Estimates, from a fitted model

Columns: ML-estimated lattice constant [Å]; ML-estimated enthalpy of formation ΔH_f [eV/atom]; ML-estimated thermal conductivity [W/(m K)]
cubic Cs$_{5}$GdNi$_{2}$N$_{12}$O$_{24}$ (Pn$\bar{3}$) is 10.4, -0.90, 1.25
hexagonal Bi(GaPt)$_{2}$ (P6$_{3}$/mmc) is 4.65, -0.49, 19.0
tetragonal Y$_{6}$MgCo$_{7}$Fe$_{2}$Ge$_{4}$ (P4/mbm) is 6.7, -0.49, 1.90
cubic YbFe$_{2}$Zn$_{18.88}$Cd$_{1.12}$ (Fd$\bar{3}$m) is 12.5, -0.12, 19.5
trigonal ZrV$_{2}$H$_{2}$O$_{6}$ (P$\bar{3}$m1) is 4.95, -2.47, 3.73
tetragonal Pr$_{4}$Si$_{2}$Te$_{3}$O$_{7}$ (I4$_{1}$/amd) is 7.6, -2.95, 2.43
tetragonal La$_{5}$NiGe$_{2}$ (P4/nnc) is 9.9, -0.65, 0.85
Ce0.92Bi0.08Pt1.83As2 (I4/mmm) is 4.35, -0.94, 7.1
tetragonal YLiTe$_{2}$ (P$\bar{4}$2$_{1}$m) is 4.82, -1.48, 1.56
trigonal Ce$_{4}$Zn$_{2}$As$_{5}$ (P$\bar{3}$m1) is 5.03, -1.23, 1.62
trigonal Bi$_{2.92}$Pb$_{0.02}$Te$_{1.01}$Se$_{1.73}$S$_{0.288}$O$_{0.032}$ (P$\bar{3}$m1) is 4.32, -0.28, 0.461
cubic MnPdCu$_{2}$ (Fm$\bar{3}$m) is 5.30, -0.18, 63
cubic Ce$_{3}$As$_{4}$Pt$_{3}$ (I$\bar{4}$3d) is 7.8, -1.25, 1.82
tetragonal MgSn$_{3.8}$Ge$_{0.2}$Co (I4/mcm) is 7.7, -0.19, 15.8
hexagonal Sr$_{4}$Mn$_{3}$B$_{3}$CO$_{15}$ (P6$_{3}$) is 10.0, -2.72, 2.18
tetragonal Ho$_{2}$Si$_{2}$NiRu$_{4}$ (I4/mmm) is 7.5, -0.68, 11.9